Estimated by a model fitted to DFT

ML-predicted HSE06 run on monoclinic HfO2, Cu-on-Hf substitution paired with Sn occupying one Hf site at nearest-neighbour distance (remark: shallow levels aren't counted) finished: location of ε(-2/-3) above the valence band edge = 3.13 eV